# Properties predicted by machine learning (not simulated directly)

With ML-r2SCAN+rVV10, we obtain for I-42d CuInS2(110) on Fm-3m RbI(100) (remark: this method failed a lab check) a work per unit area to separate the interface into two free surfaces of 0.26 J m⁻².

With ML-r2SCAN+rVV10, we obtain for the orthorhombic V2MoO8(010)/L10 NbIr(100) interface (remark: this method failed a lab check) a work per unit area to separate the interface into two free surfaces of 3.81 J m⁻².

Calculations on the orthorhombic P2O5(100)/orthorhombic Ge2ON2(100) interface with ML-r2SCAN+rVV10 (remark: this method failed a lab check) yield a work per unit area to separate the interface into two free surfaces of 1.02 J m⁻².

With ML-r2SCAN+rVV10, we obtain for the γ′-Cu3Al(001)/α-Pt2Si(101) interface (remark: this method failed a lab check) a work per unit area to separate the interface into two free surfaces of 2.78 J m⁻².

With ML-r2SCAN+rVV10, we obtain for the tetragonal SnF4(001)/tetragonal HfO2(100) interface, fit 2 (remark: this method failed a lab check) a work per unit area to separate the interface into two free surfaces of 0.48 J m⁻².

With ML-r2SCAN+rVV10, we obtain for the hexagonal Zn(0001)/orthorhombic BaCl2(100) interface (remark: this method failed a lab check) a work per unit area to separate the interface into two free surfaces of 0.30 J m⁻².

Calculations on the cubic KMgF3(100)/cubic InP(100) interface with ML-r2SCAN+rVV10 (remark: this method failed a lab check) yield a work per unit area to separate the interface into two free surfaces of 0.62 J m⁻².

Calculations on the trigonal AgScSe2(10-10)/fcc Cu(111) interface, fit 2 with ML-r2SCAN+rVV10 (remark: this method failed a lab check) yield a work per unit area to separate the interface into two free surfaces of 1.63 J m⁻².